# A fitted model's guesses

With ML-HSE06+SOC, we obtain for the interface of Ge with Al$_{0.875}$Ga$_{0.125}$As on GaAs(001) (remark: this method failed a lab check) a conduction-band edge of Al$_{0.875}$Ga$_{0.125}$As above that of Ge of 0.1 eV.